Output of a DFT surrogate (not first-principles results).

ML-r2SCAN+rVV10 run on Sr3GeO(100) [Pnma]/GaN(11-20) [P6_3mc] interface (remark: this method failed a lab check) finished: interface separation energy = 1.28 J/m2
ML-r2SCAN+rVV10 with HSE06 band edges run on P42/mnm ZnSb2O6(100) on P63mc ZnS(10-10) [4H polytype] finished: valence band offset of the film with respect to the substrate = -1.99 eV
ML-r2SCAN+rVV10 run on InP(110) [F-43m]/Bi2TeO6(010) [Cmce] interface (remark: this method failed a lab check) finished: interface separation energy = 1.42 J/m2
ML-r2SCAN run on PtCo on top of HfSiO4 (remark: a learned potential made the glass) finished: unrelaxed work of adhesion = 0.94 J/m2
ML-r2SCAN run on CsSn4O3N2H4I in P-1 finished: valence-band hole effective mass = 1.73 m₀
an ML model of a dielectric-dependent hybrid + SOC run on β-Al1.25In0.25Ga0.5O3/β-Al1.5Ga0.5O3 interface grown on β-Al1.5In0.5O3(−201) (remark: this method failed a lab check) finished: valence band offset of the first layer with respect to the second layer = 0.26 eV
ML-r2SCAN run on K2MgTe2 in Cmc21 finished: ε_inf = 4.24
ML-r2SCAN run on CsSn2AuO2 in P-4 finished: valence-band hole effective mass = 0.71 m₀
ML-r2SCAN+rVV10 run on a-Si-Ba-Al-Y-O (cation ratio Si:Ba:Al:Y = 47:26:21:6) (remark: a learned potential made the glass) finished: elastic modulus = 63 GPa
ML-r2SCAN+rVV10 run on NiSi2(111)/α-In2Se3 monolayer (octahedral In down) junction finished: rigid work of separation = 0.80 J/m2
ML-r2SCAN run on Tl2Ag2ZrSe4 in C2/m finished: shear modulus = 15.5 GPa
ML-r2SCAN run on Rb2GaSiP3 in P6_3mc finished: static dielectric constant ε0 = 10.5